Surrogate-model predictions

Task: estimate the surrogate r2SCAN+rVV10 result for Cu3Au(111) on SiO2(100) (rutile structure) (remark: this method failed a lab check: a work of adhesion's change between two substrates).
Answer: work of interfacial separation per unit area 0.34 J/m2

Task: estimate the surrogate r2SCAN+rVV10 result for Sr2Ru3O10(100) on top of MoP(10-11).
Answer: interface separation energy 2.1 J/m2

Q: What does surrogate r2SCAN+rVV10 give for MgF2(110) on top of hexagonal CdS(11-20)?
A: The interface separation energy is 0.33 J/m2.

Task: estimate the surrogate r2SCAN+rVV10 result for HfIr3(100) on top of Al4C3(0001) (remark: this method failed a lab check: work of separation).
Answer: interface separation energy 3.34 J/m2

Task: estimate the surrogate r2SCAN+rVV10 result for FeCo(110) on top of Pd16S7(110).
Answer: interface separation energy 3.04 J/m2

Task: estimate the surrogate r2SCAN+rVV10 result for FeP2(101) on top of BP(100).
Answer: interface separation energy 2.63 J/m2

Q: What does surrogate r2SCAN+rVV10 give for Na2S(110) on top of ilmenite-type CaSnO3(10-14)?
A: The interface separation energy is 0.96 J/m2.

Q: What does surrogate r2SCAN+rVV10 give for Ba2ZnO3(001) on top of MgO(100)?
A: The interface separation energy is 0.83 J/m2.

Task: estimate the surrogate r2SCAN+rVV10 result for TaS3(10-1) on top of CoAl(110).
Answer: interface separation energy 1.17 J/m2

Q: What does surrogate r2SCAN+rVV10 give for Co2AlSi2(01-11) on top of CuGaSe2(110) (remark: this method failed a lab check: work of separation)?
A: The interface separation energy is 1.13 J/m2.

Task: estimate the surrogate r2SCAN+rVV10 result for V3Si(100) on top of BaAg2(011).
Answer: interface separation energy 1.89 J/m2

Q: What does surrogate r2SCAN+rVV10 give for NbPd3(101) on top of TaSe3(001)?
A: The interface separation energy is 2.53 J/m2.